{"formula": "TiBaO3 (10-10)", "sg": "P6_3/mmc", "xc": "ML-r2SCAN meta-GGA", "directionally averaged tensile surface stress [N/m]": -0.19}
{"formula": "BeSnP2", "sg": "P-4m2", "xc": "ML-r2SCAN meta-GGA", "maximum longitudinal piezoelectric voltage coefficient [mV m/N]": 4}
{"formula": "Ca2MgZn2Sn2P4O16", "sg": "P1", "xc": "ML-r2SCAN meta-GGA", "predicted spin-orbit-corrected direct band-gap energy [eV]": 2.64}
{"formula": "CsW2NO2F14", "sg": "Pa-3", "xc": "ML-r2SCAN meta-GGA", "r2SCAN gap without SOC [eV]": 4.54}
{"formula": "Ru2Sc3Ge", "sg": "P4/mmm", "xc": "ML-r2SCAN meta-GGA", "ρλ product along the least favorable axis [×10⁻¹⁶ Ω m²]": 22.6}
{"formula": "Y6As2P3S", "sg": "C2/m", "xc": "ML-r2SCAN meta-GGA", "formation energy E_f calculated with spin–orbit coupling (SOC) [eV atom⁻¹]": -1.94}
{"formula": "TaBaB2S6", "sg": "P-1", "xc": "ML-r²SCAN and PBEsol+U", "integrated molar absorption coefficient of the strongest IR band [km/mol]": 1587}
{"formula": "Sr2ZrSi8O20", "sg": "R-3m", "xc": "ML-r2SCAN meta-GGA", "predicted rate of change of the minimum vertical gap with the natural logarithm of volume [eV]": -4.28}